Estimates from a network trained on simulations (not calculations).

Compound; Functional; Remark; Electron Schottky barrier [eV]
CoSi2(111)/ZrSe2 monolayer; ML-r²SCAN+rVV10 with HSE06 band edges; this method failed a lab check; 0.3
Cu(100)/BiOBr monolayer; ML-r²SCAN+rVV10 with HSE06 band edges; this method failed a lab check; -0.5